Zn3AuTi2 (space group Fmmm, No. 69) by ML-r2SCAN -> volume 15.2 Å³/atom